Machine-learning estimates, not calculations

Within ML-HSE06, an extra K atom between lattice sites immediately neighbouring substitutional Nb on the Hf site in monoclinic HfO2 (remark: shallow levels aren't counted) is found to have a location of ε(+1/0) above the valence band edge of 4.18 eV.